Estimated by a model fitted to DFT

film of HfMo$_{2}$(100) (Fd-3m) on Al(111) (Fm-3m) by surrogate r2SCAN+rVV10 → work of separation 4.28 J/m²
film of Bi$_{2}$Te$_{2}$Se(0001) (R-3m) on HfO$_{2}$(101) (P4$_{2}$/nmc) by surrogate r2SCAN+rVV10 → work of separation 0.3 J/m²